MnPb on amorphous SiO2 by ML-r2SCAN meta-GGA (remark: a learned potential made the glass) → ideal work of separation with unrelaxed surfaces 0.04 J m-2
a-SiO2 with a Ga3Hf overlayer by ML-r2SCAN meta-GGA (remark: a learned potential made the glass) → ideal work of separation with unrelaxed surfaces 0.24 J m-2